Estimated by a model fitted to DFT

LaAlO3, interstitially diffusing Co, q = +1, rhombohedral
functional: ML-predicted r2SCAN
rate-limiting migration barrier: 2.16 eV

θ-Al2O3, diffusing Pd interstitials in the +1 charge state
functional: estimated r2SCAN
rate-limiting migration barrier: 0.36 eV

GeO2 [P42/mnm], Co_i in charge state +3, rutile
functional: ML-estimated HSE06
long-range migration barrier: 2.06 eV

SiC [F-43m], Cl(Si) diffusing via V(Si) with charge +1, 3C
functional: ML-r2SCAN
migration barrier: 5.49 eV

wurtzite BeO, mobile interstitial In [+3]
functional: estimated HSE06
migration barrier: 1.7 eV

bixbyite In2O3, interstitial Ni, q = +3
functional: ML-r2SCAN
long-range migration barrier: 1.07 eV

zinc-blende GaP, Ge in interstitial configuration in the +4 charge state
functional: ML-predicted r2SCAN
hopping barrier for long-range diffusion: 1.87 eV

ZrO2 [P42/nmc], interstitial Au [-1], tetragonal
functional: estimated HSE06
activation energy for migration: 1.52 eV

C54 TiSi2, Ru(Si) diffusing via V(Si)
functional: surrogate r2SCAN
energy barrier for diffusion (excluding formation): 1.4 eV

WS2 [P63/mmc], lithium migration by the interstitial mechanism, bulk 2H, charge +1
functional: ML-estimated r2SCAN
diffusion barrier: 0.61 eV

HfSiO4 [I41/amd], vanadium migration by the interstitial mechanism, zircon-type, charge 0
functional: ML-estimated r2SCAN
migration barrier: 0.85 eV

CaF2 [Fm-3m], +2 state of substitutional S on the F sublattice diffusing with a F vacancy, fluorite-type
functional: ML-predicted HSE06
kinetic barrier to long-range diffusion: 1.51 eV